These notes report only estimates from a machine-learned model of what the named methods would give, not calculations or measurements. Some random noise has been added.

The ML-estimated HSE06 value of the cumulative binding energy for a cluster of three Bi and one Se substituted next to a vacancy in Ge (remark: all defects neutral) is 6.84 eV.
In this work, the pair binding strength (energy by which the neutral pair lies below its separate neutral constituents) for the Br-on-S substitution in the first coordination shell of an extra Cl atom between lattice sites in WS2 (P63/mmc) at the ML-estimated HSE06 level is 1.2 eV.
As for an interstitial Ni atom bound to the SnV cluster in silicon, the incremental binding energy (separate cluster and interstitial minus the combined complex, all neutral) with ML-estimated HSE06 comes out at 3.28 eV.
The short answer is that the ML-estimated r2SCAN segregation energy (dopant energy at the best interface site minus that inside the semiconductor) for the Fe interstitial at an interface site in the HfGe/Si(111) stack (remark: an idealized interface) is -2.25 eV.
